Estimates, from a fitted model

For each compound: ML-estimated bandgap [eV]; ML-estimated static dielectric constant ε(0); ML-estimated melting temperature [K]
Ti7Ga3K3O20: 3.50 24 1622
SnO1.8N0.2: 3.05 15 1792
Ga2BeS0.7Se3.3: 3.11 9 1379
Ba2ZnSi2Cl2O6: 6.29 8 1590
La0.14Sr0.86TiO3: 3.29 310 2100
YbTl6GeSe4As: 0.69 35 887
Si0.046Ge0.9355Y0.0095Sn0.009: 0.67 17 911
Cs2Ge2Se6.94Te0.06: 1.93 9 795